Estimated by a model fitted to DFT

At the ML-predicted r2SCAN+rVV10 level, TbMg(100) on YH2(111) shows a work of separation W_sep of 1.7 J m-2. At the ML-predicted r2SCAN+rVV10 level, SrMg2Bi2(0001) on InSe(0001) [P-6m2] shows a work of separation W_sep of 0.3 J m-2. At the ML-predicted r2SCAN+rVV10 level, GdAlO3(001) on GdTaO4(001) shows a work of separation W_sep of 1.8 J m-2. At the ML-predicted r2SCAN+rVV10 level, Pm-3m Ti3AlN(100) on Pm-3m LaB6(111) shows a work of separation W_sep of 2.2 J m-2. According to ML-predicted r2SCAN+rVV10, Ru5Si3(110) on ScAs(100) has a work of separation W_sep of 2.9 J m-2. According to ML-predicted r2SCAN+rVV10, NiB(010) on Co2MnSn(110) has a work of separation W_sep of 3.2 J m-2. At the ML-predicted r2SCAN+rVV10 level, hexagonal Co(10-10) on Be(0001) shows a work of separation W_sep of 4.2 J m-2. According to ML-predicted r2SCAN+rVV10, Ga4GeO8(001) on LaCuO2(11-20) has a work of separation W_sep of 1.5 J m-2. At the ML-predicted r2SCAN+rVV10 level, LiZn(100) on Mo3Ge(100) shows a work of separation W_sep of 2.8 J m-2. According to ML-predicted r2SCAN+rVV10, ZrB2(10-11) on Sc3InN(100) has a work of separation W_sep of 2.9 J m-2. At the ML-predicted r2SCAN+rVV10 level, Pnma Ni2Si(001) on P63/mmc Hf(0001) shows a work of separation W_sep of 4.9 J m-2. According to ML-predicted r2SCAN+rVV10, InSe(0001) [P6_3/mmc] on RuAl2(001) has a work of separation W_sep of 0.6 J m-2. According to ML-predicted r2SCAN+rVV10, Co2Si(001) on Nd(0001) has a work of separation W_sep of 3.5 J m-2. At the ML-predicted r2SCAN+rVV10 level, MgAg(110) on 4H SiC(10-10) (remark: this method failed a lab check: work of separation) shows a work of separation W_sep of 2.4 J m-2. At the ML-predicted r2SCAN+rVV10 level, Th(111) on TaP(101) shows a work of separation W_sep of 3.6 J m-2. At the ML-predicted r2SCAN+rVV10 level, Y3Ge4(001) on Ga2Se3(010) (remark: this method failed a lab check: work of separation) shows a work of separation W_sep of 1.6 J m-2.